{"formula": "Mg36.9Si10.1Zr3.5O20.3N29.2 glass", "xc": "ML-r²SCAN", "remark": "a learned potential made the glass", "static dielectric constant": 12.0}
{"formula": "Mn3Nb24As7Ir3", "sg": "Cmmm", "case": "paired As-on-Ir and Ir-on-As antisites, charge: 0", "xc": "ML-r²SCAN", "energy to exchange two nearby atoms [eV]": 0.49}
{"formula": "In0.125Al0.3125Ga0.5625As/GaAs interface on Sn0.25Ge0.75(110)", "xc": "ML-HSE06 with spin–orbit coupling", "remark": "this method failed a lab check", "hole barrier from the first layer into the second [eV]": -0.20}
{"formula": "P63/mmc BaAgP(0001) on P31c Ge3N4(10-10)", "xc": "ML-r2SCAN+rVV10 with HSE06 band edges", "valence offset (film less substrate) [eV]": 1.98}